ML-r²SCAN with HSE06 band edges predicts that the Mg_Lu defect in ZnLu₂O₄ in P3̄m1, #164 (growth conditions giving the lowest defect formation energy) (remark: further charges may be stable) has a ΔH_f (E_F = E_VBM + E_g/2) of 0.39 eV.
ML-r2SCAN predicts that the (210) surface plane of LaSb (lanthanum antimonide) in Fm3̄m, #225 has a specific surface energy of 0.76 J/m^2.
ML-r2SCAN gives ordered Hg₀.₅Zn₀.₅Te₀.₅S₀.₅ in R3m, #160 a formation energy from the elements of -0.44 eV per atom.
ML-r²SCAN with hybrid band edges predicts that an amorphous Y₀.₇P₀.₃O₁.₈/Ge stack (remark: a learned potential made the glass; this method failed a lab check) has a conduction band discontinuity ΔE_c (positive if higher in Y₀.₇P₀.₃O₁.₈) of 3.40 eV.
ML-r2SCAN predicts that VLa₄OSe₆ in P6₃mc, #186 has a predicted VBM–CBM gap of 1.70 eV.
ML-r²SCAN with HSE06 band edges predicts that the Zr_Si defect in ZrSrSi₂O₇ in C2, #5 (remark: further charges may be stable) has a (+/0) thermodynamic transition level above the valence band edge of 0.91 eV.
ML-PBEsol predicts that NbTi₂C₃ in P3̄m1, #164 has a resistivity ρ at 300 K of 17.0 μΩ-cm.
ML-r2SCAN gives crystalline ZrMoC2 on amorphous HfO2 (remark: a learned potential made the glass) an unrelaxed W_ad of 1.77 J/m^2.
ML-BEEF-vdW, on RPBE's structures gives a (101)-oriented AgBa surface in Pnma, #62 an OOH adsorption energy (BEEF-vdW) of 1.31 eV.
ML-DD-RSH-CAM with spin-orbit coupling gives InMgAgTe₃ in P2₁/m, #11 a predicted VBM–CBM gap of 0.77 eV.
ML-r2SCAN gives a (101̄7)-oriented ordered Zr₀.₂Ti₀.₈N surface in R3̄m, #166 a work function φ of 2.86 eV.
ML-r2SCAN predicts that ErCuAs in P-6m2 has a plasma frequency ω_p of 4.32 eV.
ML-HSE06 predicts that a (100)-oriented GaNa₃S₃ surface in P2₁/c, #14 (from the bulk band edges) has a valence band maximum below the vacuum level of 5.47 eV.
ML-PBE0 predicts that Mo₂Cr₅O₁₂ in C2/m, #12 has a formation energy from the elements of -2.15 eV per atom.
ML-r2SCAN gives Al₃PtTi₂ in Cmmm, #65 a formation energy from the elements of -0.72 eV per atom.
ML-r2SCAN predicts that amorphous Al48Si38Y14 oxide (remark: a learned potential made the glass) has an E_form of -3.14 eV per atom.
ML-r²SCAN+U gives PtTe6O13 in P1 (at 300 K) a lattice thermal conductivity κ_l in the absence of isotopic disorder of 1.51 W/(m·K).
ML-r2SCAN gives Lu₅Si₃ on InGaP₂(001) an interface energy E_int of -0.83 J/m^2.
ML-HSE06 gives Pd₂CdNa₂O₆ in Pmc2₁, #26 a predicted VBM–CBM gap of 2.31 eV.
ML-r2SCAN predicts that crystalline ScZrN₂ on top of amorphous Al₂O₃, interfacial oxygen 4.5 nm⁻² (remark: a learned potential made the glass) has an unrelaxed W_ad of 4.58 J/m^2.
ML-r2SCAN gives a neutral Ru vacancy in La3Ru4Si12 in Cmce (Ru-rich) a formation enthalpy of 3.22 eV.
ML-HSE06 gives a (100)-oriented HfInF₅ surface in P2₁/c, #14 (from the bulk band edges) a valence band maximum below the vacuum level of 6.15 eV.
ML-r²SCAN with HSE06 band edges predicts that VSb2 on Ge(110) (remark: this method failed a lab check) has an n-type Schottky barrier height of 0.62 eV.
ML-r2SCAN predicts that Ti28In9B3Au7C14 in P-6m2 has a plasma frequency ω_p of 2.44 eV.